Estimated by a model fitted to DFT

beta-trisilicon tetranitride in P63/m, Ti–Zr complex (Ti_Si–Zr_Si) by estimated DFT-HSE06 (remark: shallow levels aren't counted) -> (0/1−) charge transition level above the VBM 3.48 eV
monoclinic hafnium dioxide, Cu–N complex (Cu_i–N_i) by surrogate DFT-HSE06 (remark: shallow levels aren't counted) -> (2−/4−) charge transition level above the VBM 5.5 eV
wurtzite aluminium nitride in P63mc, S–Fe complex (S_N–Fe_i) by ML-DFT-HSE06 (remark: shallow levels aren't counted) -> (3+/2+) charge transition level above the VBM 0.62 eV
hexagonal lanthanum(III) oxide, Cr–Na complex (Cr_i–Na_i) by surrogate DFT-HSE06 (remark: shallow levels aren't counted) -> (2+/1+) charge transition level above the VBM 3.52 eV
bixbyite In2O3 in Ia-3, Ca on In's site next to a vacancy of In by ML-DFT-HSE06 (remark: shallow levels aren't counted) -> (1+/0) charge transition level above the VBM 0.98 eV
low quartz (silicon dioxide), vacancy–Li complex (V_O–Li_i) by estimated DFT-HSE06 (remark: shallow levels aren't counted) -> (1+/0) charge transition level above the VBM 5.91 eV
α-aluminium oxide in R-3c, F–Sc complex (F_O–Sc_Al) by ML-predicted DFT-HSE06 (remark: shallow levels aren't counted) -> (1+/1−) charge transition level above the VBM 6.97 eV
3C-carborundum in F-43m, N–Te complex (N_Si–Te_Si) by ML-estimated DFT-HSE06 (remark: shallow levels aren't counted) -> (2+/1+) charge transition level above the VBM 1.57 eV